According to ML-r2SCAN meta-GGA, Co₇₇P₁₄La₇C₂ metallic glass (remark: a learned potential made the glass) has a dens. of 7.88 g/cm^3. According to ML-r2SCAN+rVV10, amorphous Hf44N28B17Al11 oxide (remark: a learned potential made the glass) has a dens. of 6.20 g/cm^3. According to ML-r2SCAN+rVV10, amorphous 74.6HfO₂-18.3B₂O₃-7.1TiO₂ (mol%) (remark: a learned potential made the glass) has a dens. of 7.23 g/cm^3. At the ML-r2SCAN+rVV10 level, a-In₀.₇₇Ca₀.₁₃Si₀.₁O₀.₉₂₁N₀.₃₇₆ (remark: a learned potential made the glass) shows a dens. of 6.02 g/cm^3. According to ML-r2SCAN+rVV10, a-Zn₄₃Se₅₇ (remark: a learned potential made the glass) has a dens. of 4.85 g/cm^3. According to ML-r2SCAN+rVV10, a-Sb₃₄As₁₉Se₃₁S₁₆ (remark: a learned potential made the glass) has a dens. of 4.88 g/cm^3. At the ML-r2SCAN+rVV10 level, a-Sb₆₈Si₁₄Te₁₈ (remark: a learned potential made the glass) shows a dens. of 5.67 g/cm^3. According to ML-r2SCAN+rVV10, amorphous Hf44La23Si22Sr11 oxide (remark: a learned potential made the glass) has a dens. of 6.58 g/cm^3. According to ML-r2SCAN+rVV10, a-Sb₁₅Si₁₂Te₇₃ (remark: a learned potential made the glass) has a dens. of 5.32 g/cm^3. According to ML-r2SCAN meta-GGA, Fe₆₃Zr₁₇Si₁₄Ta₆ metallic glass (remark: a learned potential made the glass) has a dens. of 7.73 g/cm^3. According to ML-r2SCAN+rVV10, amorphous 48.1La₂O₃-31.1SrO-20.7HfO₂ (mol%) (remark: a learned potential made the glass) has a dens. of 6.26 g/cm^3. At the ML-r2SCAN+rVV10 level, amorphous 60.7GeO₂-27TiO₂-12.4Ta₂O₅ (mol%) (remark: a learned potential made the glass) shows a dens. of 4.68 g/cm^3. According to ML-r2SCAN+rVV10, amorphous 44.9Bi₂O₃-34.8WO₃-20.3ZnO (mol%) (remark: a learned potential made the glass) has a dens. of 7.76 g/cm^3. At the ML-r2SCAN+rVV10 level, amorphous Fe oxynitride with 16% N (remark: a learned potential made the glass) shows a dens. of 5.26 g/cm^3. According to ML-r2SCAN meta-GGA, amorphous W38N43Ni19 (remark: a learned potential made the glass) has a dens. of 12.59 g/cm^3. According to ML-r2SCAN+rVV10, amorphous Cu58Si42 oxide (remark: a learned potential made the glass) has a dens. of 3.76 g/cm^3. According to ML-r2SCAN+rVV10, amorphous 74.1ZrO₂-20.1SiO₂-5.8La₂O₃ (mol%) (remark: a learned potential made the glass) has a dens. of 5.04 g/cm^3. At the ML-r2SCAN+rVV10 level, amorphous 59.9ZnO-27.4Ga₂O₃-12.7HfO₂ (mol%) (remark: a learned potential made the glass) shows a dens. of 5.91 g/cm^3. At the ML-r2SCAN meta-GGA level, Co₇₆B₁₄Ga₁₀ metallic glass (remark: a learned potential made the glass) shows a dens. of 8.47 g/cm^3. According to ML-r2SCAN+rVV10, amorphous 68Bi₂O₃-32Ta₂O₅ (mol%) (remark: a learned potential made the glass) has a dens. of 8.48 g/cm^3. At the ML-r2SCAN+rVV10 level, a-Hf₀.₄₆Al₀.₃₁Sc₀.₂₃O₀.₇₀₉N₀.₆₈₁ (remark: a learned potential made the glass) shows a dens. of 6.86 g/cm^3. According to ML-r2SCAN+rVV10, amorphous Mg53Si47 oxide (remark: a learned potential made the glass) has a dens. of 2.78 g/cm^3. At the ML-r2SCAN+rVV10 level, amorphous 71.2HfO₂-24.1ZrO₂-4.7La₂O₃ (mol%) (remark: a learned potential made the glass) shows a dens. of 8.26 g/cm^3. At the ML-r2SCAN+rVV10 level, amorphous 41.2Al₂O₃-26.9Y₂O₃-31.9HfO₂ (mol%) (remark: a learned potential made the glass) shows a dens. of 5.28 g/cm^3.